Estimates for ideal, clean interfaces

Formula & Theory & Work of separation per unit area [J/m^2] \\
\hline
tetragonal InGaP$_{2}$(001) [zincblende (100)] on top of rhombohedral Cs$_{2}$O(10-14) & ML-estimated r2SCAN+rVV10 & 1.1 \\